Rough figures, taken from calculations and perturbed at random

* MgO (space group Fm-3m), Ni diffusing interstitially, rock-salt, charge state +2, unpaired electrons: 2: approximate r2SCAN migration barrier (in all three dimensions) 0.2 eV
* alpha-Al2O3 (space group R-3c), La dopant on an Al site complexed with a Zr dopant on an Al site: approximate HSE06 binding energy (positive if they attract) (La_Al(0) + Zr_Al(+1) → La_Al–Zr_Al(+1)) 0.85 eV
* Y2O3 (space group Ia-3), Mg migration by the vacancy mechanism, bixbyite, on Y's site, paired with a vacancy of Y, charge -4: approximate r2SCAN (remark: The guest and the vacancy have formal charges of one sign, so they may repel, and be kept together only by the definition) migration barrier (in all three dimensions) 2.31 eV
* wurtzite GaN (space group P63mc), Sc on Ga's site next to interstitial F: approximate HSE06 (remark: Sc_Ga–F_i(+1) can rearrange into a lower defect; Sc_Ga–F_i can rearrange into a lower defect; the host may rearrange around Sc_Ga–F_i(+1)) transition level below conduction band (+1/-1) 2.44 eV
* zinc-blende InP (space group F-43m), Cd dopant on an In site complexed with a Zn dopant on an In site: approximate HSE06 (remark: Cd_In–Zn_In(-1) may not be converged) transition level below conduction band (-1/-2) 1.22 eV
* wurtzite AlN, Ca dopant on an Al site complexed with a N vacancy defect: approximate HSE06 binding energy (positive if they attract) (Ca_Al(0) + v_N(+2) → Ca_Al–v_N(+2)) 2.85 eV
* SiC (space group F-43m), diffusion of Si-site Te via Si vacancies, 3C, charge state +1, unpaired electrons: 1: approximate r2SCAN migration barrier (in all three dimensions) 5.65 eV
* β-Si3N4, B dopant on a Si site complexed with an O dopant on a N site: approximate HSE06 (remark: the host may rearrange around O_N(-3); some electrons of O_N(-3) may be the host's own) binding energy (positive if they attract) (Fermi level at the conduction band's bottom) -1.26 eV
* WSe2 (space group P6_3/mmc), Pd diffusing interstitially, bulk 2H, charge state 0: approximate r2SCAN migration barrier (within the (0 0 1) plane) 0.6 eV
* HfSiO4 (space group I4_1/amd), Br diffusing interstitially, zircon-type, charge state +1: approximate r2SCAN migration barrier (along [0 0 1]) 0.72 eV
* CuAu-type In0.5Ga0.5As, S dopant on an As site complexed with a Zn dopant on a Ga site, alloy in an ordered configuration: approximate HSE06 binding energy (positive if they attract) (between neutral defects) 1.29 eV
* Ge (space group Fd-3m), S diffusing interstitially, diamond-cubic, charge state 0: approximate r2SCAN migration barrier (in all three dimensions) 1.63 eV
* TiO2 (space group P4_2/mnm), diffusion of Ti-site W via Ti vacancies, rutile, charge state -2: approximate r2SCAN migration barrier (along [0 0 1]) 1.47 eV
* ZnO (space group P6_3mc), diffusion of O-site S via O vacancies, wurtzite, charge state 0: approximate HSE06 (remark: In r2SCAN, at the highest saddle, a mostly filled level lies 0.18 eV above the host's conduction edge, so with that method's gap the defect may not hold this charge there) migration barrier (within the (0 0 1) plane) 2.88 eV
* GaP (space group F-43m), Zn diffusing interstitially, zinc-blende, charge state 0: approximate r2SCAN migration barrier (in all three dimensions) 1.16 eV
* monoclinic ZrO2, Mg dopant on a Zr site complexed with a Sr dopant on a Zr site: approximate HSE06 binding energy (positive if they attract) (Fermi level at mid-gap) -0.41 eV
* monoclinic HfO2 (space group P2_1/c), Sc dopant on a Hf site complexed with a Sn dopant on a Hf site: approximate HSE06 transition level above valence band (-1/-3) 4.9 eV
* diamond cubic Si (space group Fd-3m), Bi on Si's site next to Pt on Si's site: approximate HSE06 (remark: at or just beyond a band edge in HSE06) transition level below conduction band (+2/+1) 1.35 eV
* ordered Hf0.5Zr0.5O2 (space group Pc), hafnium–oxygen divacancy, alloy in an ordered configuration: approximate HSE06 (remark: the host may rearrange around v_Hf–v_O(+1); the host may rearrange around v_Hf(-1); v_Hf can rearrange into a lower defect) binding energy (positive if they attract) (v_Hf(-1) + v_O(+2) → v_Hf–v_O(+1)) 1.72 eV
* NiSi (space group Pnma), diffusion of Ni-site Ti via Ni vacancies, orthorhombic: approximate r2SCAN (remark: The lowest form has the vacancy as far from the guest as the definition allows, so they may repel, and be kept together only by the definition) migration barrier (along [0 1 0]) 1.69 eV
* A-type La2O3, Hf dopant on a La site complexed with a La vacancy defect: approximate HSE06 transition level above valence band (0/-2) 2.23 eV
* CdTe (space group F-43m), Ge diffusing interstitially, zinc-blende, charge state +2: approximate r2SCAN migration barrier (in all three dimensions) 0.68 eV
* GeO2 (space group P3_121), S diffusing interstitially, α-quartz, charge state 0: approximate r2SCAN migration barrier (along [0 0 1]) 1.19 eV
* α-quartz SiO2 (space group P3_221), B dopant on a Si site: approximate HSE06 transition level above valence band (+1/0) 0.14 eV